Output of a DFT surrogate for real and hypothetical materials (not first-principles results)

| formula | symmetry | system | theory | remark | result |
|---|---|---|---|---|---|
| Ba4Ge3O16TiV2 | P-1 | - | ML-r²SCAN+U, with HSE06's ε∞ | - | static dielectric constant 18.0 |
| (10-11) CaBr2·6H2O surface | P321 | from the bulk band edges | ML-hybrid DFT (HSE06) | - | ionization potential 7.27 eV |
| Ga0.125In0.875P/Al0.8125Ga0.1875As0.4375Sb0.5625 heterostructure on InP(110) | - | - | ML-HSE06 + SOC | this method failed a lab check | hole barrier from the first layer into the second -0.56 eV |
| amorphous P2O5 on Ga2AsSb | - | - | ML-r²SCAN with hybrid band edges | a learned potential made the glass; this method failed a lab check | electron barrier 4.14 eV |
| In0.9375Al0.0625As0.5625P0.4375/Mg0.4375Cd0.5625S heterostructure on GaAs(001) | - | - | ML-HSE06 + SOC | this method failed a lab check | hole barrier from the first layer into the second 1.81 eV |
| melt-quenched amorphous As63Se29Te8 | - | - | ML-hybrid DFT (HSE06) | a learned potential made the glass | estimated gap without tail states 1.79 eV |
| La-Ca-Cu compound LaCaCu2 | R3m | - | ML-r²SCAN+rVV10 | - | plasma frequency 3.47 eV |
| BiCaPS | R3m | - | ML-DFT (r2SCAN) | - | shear modulus 34.6 GPa |